Machine-learning estimates, not calculations

According to ML-predicted r2SCAN+rVV10, P63/mmc Ti3SiC2(0001) on P-3m1 MgBe2N2(0001) (remark: this method failed a lab check: work of separation) has a W_sep of 3.4 J m⁻². At the ML-predicted r2SCAN+rVV10 level, tetragonal Ni2B(101)/cubic BAs(110) (remark: this method failed a lab check: work of separation) shows a W_sep of 2.5 J m⁻². At the ML-predicted r2SCAN+rVV10 level, hexagonal Mg(10-11)/tetragonal MnIr(110) shows a W_sep of 3.1 J m⁻². At the ML-predicted r2SCAN+rVV10 level, hexagonal MnBi(10-10)/face-centered cubic Ag(110) shows a W_sep of 1.4 J m⁻². At the ML-predicted r2SCAN+rVV10 level, the Cu(111)–Mg-ended MgB2(0001) interface (remark: this method has passed no lab check, and failed one on pairs that react) shows a W_sep of 2.8 J m⁻². At the ML-predicted r2SCAN+rVV10 level, Cmcm ScGe(001) on P-6m2 WN(10-10) shows a W_sep of 1.8 J m⁻². According to ML-predicted r2SCAN+rVV10, P63/mmc Zr2InN(0001) on P2/c YTaO4(001) (remark: this method failed a lab check: work of separation) has a W_sep of 2.2 J m⁻². At the ML-predicted r2SCAN+rVV10 level, emplectite BiCuS2(100)/α-GaGeTe(0001) shows a W_sep of 0.3 J m⁻².